## Ba₄Mg₃Zn₅P₁₀O₃₇ (#11)
ML-r2SCAN meta-GGA results
estimated minimum vertical gap between the valence and conduction bands: 5.1 eV

## Ba₆NpO₈ (#225)
ML-r2SCAN+U results
estimated minimum vertical gap between the valence and conduction bands: 1.4 eV

## Au₃ScSe₆ (#146)
ML-HSE06 hybrid DFT results
estimated minimum vertical gap between the valence and conduction bands: 1.0 eV

## Er₄CdS₇ (#8)
ML-r2SCAN meta-GGA results
remark: 4f levels left out
estimated minimum vertical gap between the valence and conduction bands: 1.8 eV

## Li₂Sb₂OS₃ (#1)
ML-r2SCAN+rVV10 results
estimated minimum vertical gap between the valence and conduction bands: 1.5 eV

## YErTa₂Ti₂O₁₂ (#102)
ML-r2SCAN meta-GGA results
remark: 4f levels left out
estimated minimum vertical gap between the valence and conduction bands: 3.1 eV

## Ca3Co(CN)3 (P63/m)
ML-GW (G0W0 from r2SCAN) results
estimated minimum vertical gap between the valence and conduction bands: 2.2 eV

## SrZnO₂ (#4)
ML-r2SCAN meta-GGA results
estimated minimum vertical gap between the valence and conduction bands: 2.7 eV

## Rb2KInF6 (I4/m)
ML-r2SCAN meta-GGA results
estimated minimum vertical gap between the valence and conduction bands: 6.5 eV

## Ba₂InVO₆ (#225)
ML-r2SCAN meta-GGA results
estimated minimum vertical gap between the valence and conduction bands: 2.0 eV

## SrAl₂Cl₈ (#13)
ML-r2SCAN+rVV10 results
estimated minimum vertical gap between the valence and conduction bands: 6.1 eV

## Ra₃Zn₆Si₄Hg₆S₂₅ (#17)
ML-HSE06 hybrid DFT results
estimated minimum vertical gap between the valence and conduction bands: 2.4 eV